Pt<sub>5</sub>ZnP [P4/mmm]; ML-r2SCAN meta-GGA; bulk modulus B<sub>0</sub>: 233 GPa
BaNi2AsP [I4mm], Ba and P on each other's sites, charge: 0; ML-r2SCAN meta-GGA; swap energy ΔE<sub>swap</sub> for two nearby atoms: 5.15 eV
Ru<sub>3</sub>Zr<sub>2</sub>Ge [Cmmm], (110) surface plane; ML-r2SCAN meta-GGA; surface energy: 2.23 J m-2
Sc<sub>5</sub>CSe<sub>4</sub> [I4/m]; ML-r2SCAN meta-GGA (remark: without LO-TO splitting); top zone-centre optical mode: 480 cm⁻¹
Pnma YAlO3(100) on F-43m GaAs(110); ML-r2SCAN+rVV10 with HSE06 band edges; valence band offset ΔE<sub>v</sub> (positive if lower in the substrate): -3.87 eV
Cu2ScTe3 [C2/m]; ML-r2SCAN meta-GGA; shear modulus μ: 17.2 GPa
Sc6In5Ni8Pd4 [Cmme]; ML-r2SCAN meta-GGA; predicted bandgap: 0.00 eV
CdSnSbP [Cc], sulfur at the antimony position; ML-HSE06 hybrid DFT (remark: further charges may be stable); transition level ε(0/1+) measured from the VBM: 0.58 eV
Rb2Hf2O5 [C2/m]; ML-r2SCAN meta-GGA; shear modulus μ: 28.3 GPa
La<sub>3</sub>YMg<sub>12</sub>Ga<sub>4</sub>O<sub>24</sub> [P312]; ML-r2SCAN meta-GGA; ion-clamped dielectric constant: 3.58
MoSSe monolayer (Se side down)/Cd(10-10) interface; ML-r2SCAN+rVV10; work per unit area to rigidly separate the interface: 0.43 J m-2
CeGdCu<sub>2</sub>O<sub>2</sub>S<sub>2</sub> [P4mm]; ML-r2SCAN meta-GGA; formation energy from the elements: -2.24 eV/atom
MgTiRh<sub>2</sub> [P4/mmm]; ML-r2SCAN meta-GGA; shear modulus μ: 80 GPa
amorphous Sm<sub>0.7</sub>Ni<sub>0.3</sub>O<sub>1.35</sub> on Ge; ML-r2SCAN with hybrid band edges (remark: a learned potential made the glass; this method failed a lab check; 4f levels left out); conduction band offset ΔE<sub>c</sub> (positive if lower in the semiconductor): 2.28 eV
Hf<sub>2</sub>TiC<sub>2</sub> [C2/m], (100) surface plane; ML-r2SCAN meta-GGA; workfunction: 4.10 eV
film of RuGa on GaN(10-10); ML-r2SCAN with HSE06 band edges (remark: this method failed a lab check); E<sub>c</sub> − E<sub>F</sub> at the interface: 1.25 eV
CsZnMoF<sub>6</sub> [Imma], at 300 K; ML-r2SCAN+U; lattice contribution to thermal conductivity in the isotopically pure limit: 1.06 W m⁻¹ K⁻¹
orthorhombic CaZrO<sub>3</sub>(001)/orthorhombic KNbO<sub>3</sub>(010) junction, coincidence cell 2; ML-r2SCAN+rVV10 with HSE06 band edges; valence band offset ΔE<sub>v</sub> (positive if lower in the substrate): -0.03 eV
CdPr<sub>2</sub>Te<sub>3</sub> [P-3m1], (10-12) surface plane; ML-r2SCAN+rVV10; surface energy: 0.50 J m-2
V3Pt on amorphous Al2O3 with 4.5 O/nm² between them; ML-r2SCAN meta-GGA (remark: a learned potential made the glass; this method failed a lab check); EWF: 4.42 eV
PtTe<sub>2</sub> monolayer/Cd(10-10) interface; ML-r2SCAN+rVV10 with HSE06 band edges (remark: this method failed a lab check); E<sub>c</sub> − E<sub>F</sub> at the interface: 0.66 eV
43.6Ta<sub>2</sub>O<sub>5</sub>–38.2La<sub>2</sub>O<sub>3</sub>–18.2HfO<sub>2</sub> glass (mol%); ML-r2SCAN meta-GGA (remark: a learned potential made the glass); total dielectric constant (electronic + ionic): 20.8
BL HfNI; ML-r2SCAN+rVV10 (remark: this method failed a lab check); ideal work of separation: 0.277 J m-2
cubic LaCd(110) with a rhombohedral PdCoO<sub>2</sub>(01-12) overlayer; ML-r2SCAN+rVV10 (remark: this method failed a lab check); work of separation W<sub>sep</sub>: 2.80 J m-2